These calculated values have been blurred a little, so none is exact

HfZrO4 (Pc), Sr on Hf's site next to Ti on Hf's site, an ordered alloy | approximate HSE06 | transition level below conduction band (-2/-3) 1.5 eV
In2O3 (Ia-3), S migration by the interstitial mechanism, bixbyite, charge +2 | approximate HSE06 | migration barrier (in all three dimensions) 1.21 eV